These calculated values have been blurred a little, so none is exact.

Here the free energy of segregation to grain boundaries for Sn in Ru at 450 K is given by approximate r2SCAN as about -0.8 eV.
The approximate HSE06 functional places the energy relative to the main interface site (in place of Sb, in the third atomic layer of GaSb) for P substituting for Sb at the InAs/GaSb(001) heterointerface (impurity sheet density 1.33×10¹⁴ cm⁻²) at about 0.16 eV.
Approximate r2SCAN puts the migration barrier (in all three dimensions) for the carbon–vacancy pair moving on the oxygen sublattice in rock-salt magnesium oxide (net charge 0, unpaired electrons: 2) (remark: If the spin changes on the way, to 0 unpaired electrons, the barrier in r2SCAN could be as low as 3.45 eV; If the spin changes on the way, to 0 unpaired electrons, the barrier in HSE06 could be as low as 3.22 eV) at 4.21 eV.
Q: What is the approximate r2SCAN migration barrier (in all three dimensions) for B migration by the interstitial mechanism in TiN (Fm-3m, rock-salt)? A: about 0.73 eV.
In approximate HSE06 + SOC, the electron barrier from the first layer into the second associated with the junction between InAs0.6875P0.3125 and In0.8125Ga0.1875As, strained to InAs0.6875P0.3125 (110) is -0.03 eV.
Entry for a complex of indium replacing hafnium and titanium replacing hafnium in monoclinic hafnium oxide (remark: the host may rearrange around In_Hf–Ti_Hf(+1); the host may rearrange around In_Hf(+1)): approximate PBE0 binding energy (positive if they attract) (In_Hf(+1) + Ti_Hf(0) → In_Hf–Ti_Hf(+1)) = about -0.28 eV.
Property: partition energy (inside Ge less inside Si0.25Ge0.75); system: interstitial O at the Ge/Si0.25Ge0.75(001) interface (impurity sheet density 1.59×10¹⁴ cm⁻²) (remark: the alloy is an ordered stand-in); approximate HSE06 value: about 1.95 eV.
[approximate r2SCAN+rVV10] The work of separation for titanium disilicide (111) (C49 type) covered by bismuth(0001) is about 1.3 J/m².
For the Sn-doped a-Mo0.33Si0.67/Si contact (sample 2, dopant on Si site 1 in plane 2, with 4 Si neighbors), the approximate r2SCAN (VASP, unrelaxed, k points: 2, spin orbit: False) segregation energy from the bulk is about 0.01 eV.
